Estimated by a model fitted to DFT

monoclinic HfO2 (P21/c), Cr_i diffusion, +2 charge state / surrogate r²SCAN / migration barrier: 2.79 eV